Output of a DFT surrogate

Nd₃Ir₃Bi₄ (I4̄3d) by ML-r2SCAN+rVV10 -> constant-volume specific heat (Cv, 298 K) 0.13 kJ/(kg K)